| Crystal | Space group | Method | Result |
|---|---|---|---|
| Sc3CO2 | C2/c, #15 | ML-r2SCAN | ħω_p (r²SCAN) 4.84 eV |
| CrAl2 | Cmcm, #63 | ML-r2SCAN | unscreened plasma frequency 2.64 eV |
| Sr3NiP9Pt2 | Pmn21 | ML-r2SCAN | unscreened plasma frequency 2.30 eV |
| Zn2MnTe4 | I-42m, #121 | ML-r2SCAN+rVV10 | unscreened plasma frequency 2.36 eV |
| Hf3Al2Si9Ni30Pt6 | I4/mmm, #139 | ML-r2SCAN | unscreened plasma frequency 2.52 eV |
| Y7Al18ZnPd6Au2 | Cm, #8 | ML-r2SCAN | unscreened plasma frequency 3.21 eV |
| Pt2ZrGa | I4/mmm, #139 | ML-r2SCAN | unscreened plasma frequency 4.01 eV |
| ZrFeCoSn | P-1, #2 | ML-r2SCAN | unscreened plasma frequency 2.30 eV |